Machine-learning estimates, not calculations

Calculations on the Al₃Sc(111)–Si-terminated W5Si3-structured pentamolybdenum trisilicide (110) interface with estimated r2SCAN+rVV10 (remark: this method has passed no lab check, and failed one on pairs that react) yield an interface separation energy of 2.42 J m⁻².

Calculations on the gallium(010)–orthorhombic perovskite-structured calcium zirconate (001) interface with estimated r2SCAN+rVV10 (remark: this method failed a lab check: a work of adhesion's change between two substrates) yield an interface separation energy of 1 J m⁻².

With estimated r2SCAN+rVV10, we obtain for chrome carbide (100)/AgLaOS(001) (remark: this method failed a lab check: work of separation) a work of separation per unit area of 2.33 J m⁻².

With estimated r2SCAN+rVV10, we obtain for Ta₂GaC(0001)/beryllium oxide (0001)B (remark: this method failed a lab check: work of separation) a work of separation per unit area of 2.07 J m⁻².

Calculations on magnesium(0001)/Pt₃Si(101̄) with estimated r2SCAN+rVV10 yield a work of separation per unit area of 3.03 J m⁻².

Calculations on fcc cobalt(100)/MnPd(001) with estimated r2SCAN+rVV10 yield a work of separation per unit area of 4.4 J m⁻².

With estimated r2SCAN+rVV10, we obtain for P42/mnm MoO2(101) on R-3m Ba3P2O8(0001) (remark: this method failed a lab check: work of separation) a work of separation per unit area of 0.6 J m⁻².

Calculations on iridium(100)/zirconium disilicide (001) with estimated r2SCAN+rVV10 yield a work of separation per unit area of 5.08 J m⁻².

With estimated r2SCAN+rVV10, we obtain for Nb₃B₄(101)/dicobalt silicide (001) a work of separation per unit area of 4.76 J m⁻².

With estimated r2SCAN+rVV10, we obtain for Pnma PdGe(011) on Im-3m Ta(110) a work of separation per unit area of 3.51 J m⁻².

With estimated r2SCAN+rVV10, we obtain for nickel(111)/lanthanum copper oxyselenide (100) (remark: this method failed a lab check: work of separation) a work of separation per unit area of 1.54 J m⁻².

With estimated r2SCAN+rVV10, we obtain for Ca(111) on NiGe(111) (MnP structure) (remark: this method has passed no lab check, and failed one on pairs that react) an interface separation energy of 2.26 J m⁻².

Calculations on dimolybdenum boride (001)/bismuth oxyiodide (001) with estimated r2SCAN+rVV10 (remark: this method failed a lab check: work of separation) yield a work of separation per unit area of 1.08 J m⁻².

Calculations on Ta₃AlC₂(0001)/6H silicon carbide (0001)B with estimated r2SCAN+rVV10 (remark: this method failed a lab check: work of separation) yield a work of separation per unit area of 5.61 J m⁻².

With estimated r2SCAN+rVV10, we obtain for fcc cobalt(110)/Nb₃S₄(101̄0) a work of separation per unit area of 2.13 J m⁻².

Calculations on zirconium monosulfide (001)/molybdenum monoboride (001) with estimated r2SCAN+rVV10 yield a work of separation per unit area of 2.08 J m⁻².